Learned estimates of DFT results for possibly hypothetical materials (not calculations)

- Al₃Nd₂Ba₂HO₁₀ (Fddd), Al_H + H_Al antisite pair, charge: 0: ML-r2SCAN formation energy of a close antisite pair 1.95 eV
- C₁₅H₁₀IClO₃ (P1̄): ML-HSE06 predicted bandgap energy 3.53 eV
- Al₄BCP (Imma), Ge substitutional on C, optimal growth conditions for forming the defect: ML-r²SCAN with HSE06 band edges (remark: further charges may be stable) midgap formation energy 1.75 eV
- BaTiIn₂O₆ (R3̄c): ML-HSE06, on the structure from r²SCAN electronic contribution to the relative permittivity at the HSE06 level 3.94